Values estimated by a neural network for materials that may not exist

ML-r2SCAN meta-GGA run on Ga4FeCo3Ir4Ru4 (space group P2/m, monoclinic) finished: E-modulus = 302 GPa
ML-r2SCAN+rVV10 shifted to the HSE06 gap run on C4H8BrN (space group P21/c, monoclinic) finished: optical birefringence at 589 nm = 0.063
ML-r2SCAN meta-GGA run on ScPdZn (space group P-62m, hexagonal) finished: spectral position of the reflectivity minimum = 446 nm
ML-r2SCAN meta-GGA run on Mn4Zn10SbRh (space group P2/m, monoclinic) finished: root mean square (RMS) electron velocity on the Fermi surface = 3.82 ×10⁵ m/s
ML-r2SCAN meta-GGA run on NdMnNi (space group P4/nmm, tetragonal) finished: elastic constant C11 = 117 GPa
ML-r2SCAN meta-GGA run on KZnAsO4 (space group P4/mmm, tetragonal) finished: Fröhlich α (holes) = 8.0
ML-r2SCAN, against HSE06's band edges run on SiS2 (space group I-42d, tetragonal), As-on-S substitution finished: ionization energy of the deepest defect level, measured from the nearer band edge = 1.82 eV
ML-r2SCAN meta-GGA run on RhBe7 (space group Fm-3m, cubic) finished: E-modulus = 243 GPa
ML-r2SCAN shifted to the HSE06 gap run on Ca6N3Cl2Br (space group P-3m1) finished: ideal solar conversion efficiency of a 0.5 micron thick PV cell without phonon-assisted absorption = 1.0 %
ML-r2SCAN meta-GGA run on CrAlSi (space group Fdd2, orthorhombic) finished: spectral width of the hyperbolic regime = 0.000 eV
ML-r2SCAN+rVV10 run on R-3m Ba3V2O8(01-12) on P63mc GaN(11-20) finished: shortest interatomic distance across the interface = 1.93 angstrom
ML-r2SCAN+U run on Ca2VNiF12 (space group R-3, rhombohedral) finished: vib. free energy (100 K) = 51.1 meV atom⁻¹